BaSr5Te6 (C2/m) was studied in ML-r2SCAN+rVV10, where its predicted Eg^SOC equals 1.83 eV.
BaAg2Zn (R3m) was studied in ML-DFT (r2SCAN), where its predicted Eg^SOC equals 0.00 eV.